Estimates from a network trained on simulations for real and hypothetical materials.

With ML-r2SCAN+rVV10, we obtain for the interface between Pd(001) and Zr-terminated 211 MAX-structured Zr2SnC(0001) (remark: this method failed a lab check) an interface separation energy of 5.5 J/m^2.
Calculations on the interface between Au(001) and FeSi-structured CoSi(001) with ML-r2SCAN+rVV10 (remark: this method failed a lab check) yield an interface separation energy of 2.6 J/m^2.
Calculations on the interface between Pd(001) and Al-terminated 312 MAX-structured Ti3AlC2(0001) with ML-r2SCAN+rVV10 (remark: this method failed a lab check) yield an interface separation energy of 4.8 J/m^2.
With ML-r2SCAN+rVV10, we obtain for the interface between Cd(0001) and FeB-structured TiB(101) (remark: this method failed a lab check) an interface separation energy of 2.0 J/m^2.
Calculations on the interface between Re(0001) and SiC(110) (zinc blende type) with ML-r2SCAN+rVV10 (remark: this method failed a lab check) yield an interface separation energy of 3.9 J/m^2.
With ML-r2SCAN+rVV10, we obtain for the interface between Cu3Au(111) and ζ-Fe2N-structured Mo2C(111) (remark: this method failed a lab check) an interface separation energy of 3.0 J/m^2.
Calculations on Ca(111) on Y2SiO5(001) (X2 oxyorthosilicate structure) with ML-r2SCAN+rVV10 (remark: this method failed a lab check) yield an interface separation energy of 1.2 J/m^2.
With ML-r2SCAN+rVV10, we obtain for the interface between Zn(0001) and sinoite-structured Si2N2O(010) (remark: this method failed a lab check) an interface separation energy of 1.1 J/m^2.
With ML-r2SCAN+rVV10, we obtain for the interface between CuZn(110) and ruthenium diboride-structured RuB2(210) (remark: this method failed a lab check) an interface separation energy of 2.9 J/m^2.
With ML-r2SCAN+rVV10, we obtain for Co(0001) on C(110) (diamond structure) (remark: this method failed a lab check) an interface separation energy of 4.7 J/m^2.
Calculations on Al3Sc(111) on MoC(10−10) (tungsten carbide structure) with ML-r2SCAN+rVV10 (remark: this method failed a lab check) yield an interface separation energy of 3.9 J/m^2.
With ML-r2SCAN+rVV10, we obtain for the interface between Ca(111) and litharge-structured PbO(001) (remark: this method failed a lab check) an interface separation energy of 0.5 J/m^2.
Calculations on the interface between Co(0001) and MoSi-terminated A15-structured Mo3Si(001) with ML-r2SCAN+rVV10 (remark: this method failed a lab check) yield an interface separation energy of 4.1 J/m^2.
Calculations on Na(110) on Y2SiO5(001) (X2 oxyorthosilicate structure) with ML-r2SCAN+rVV10 (remark: this method failed a lab check) yield an interface separation energy of 0.7 J/m^2.
With ML-r2SCAN+rVV10, we obtain for the interface between TiAl(101) and C40-structured NbSi2(11−21) (remark: this method failed a lab check) an interface separation energy of 3.5 J/m^2.
With ML-r2SCAN+rVV10, we obtain for the interface between Bi(0001) and rutile-structured MgF2(110) (remark: this method failed a lab check) an interface separation energy of 0.3 J/m^2.
With ML-r2SCAN+rVV10, we obtain for the interface between Ag(001) and anti-CdI2-structured Nb2C(01−11) (remark: this method failed a lab check) an interface separation energy of 2.5 J/m^2.
Calculations on the interface between Mo(110) and monoclinic tungsten trioxide-structured WO3(−101) with ML-r2SCAN+rVV10 (remark: this method failed a lab check) yield an interface separation energy of 1.7 J/m^2.
With ML-r2SCAN+rVV10, we obtain for the interface between Ir(111) and B-terminated rhenium diboride-structured ReB2(0001) (remark: this method failed a lab check) an interface separation energy of 3.5 J/m^2.
Calculations on the interface between AgMg(110) and ZrO2(101) (tetragonal zirconia type) with ML-r2SCAN+rVV10 (remark: this method failed a lab check) yield an interface separation energy of 1.0 J/m^2.
With ML-r2SCAN+rVV10, we obtain for the interface between Zn(0001) and W-terminated tungsten carbide-structured WC(0001) (remark: this method failed a lab check) an interface separation energy of 3.1 J/m^2.
With ML-r2SCAN+rVV10, we obtain for Ru(0001) on ScB2(10−11) (aluminium diboride structure) (remark: this method failed a lab check) an interface separation energy of 4.2 J/m^2.
With ML-r2SCAN+rVV10, we obtain for Ag(111) on Y-ended YB2(0001) (aluminium diboride structure) (remark: this method failed a lab check) an interface separation energy of 2.5 J/m^2.
With ML-r2SCAN+rVV10, we obtain for the interface between Pt(001) and Ti-terminated orthorhombic perovskite-structured CaTiO3(010) (remark: this method failed a lab check) an interface separation energy of 1.5 J/m^2.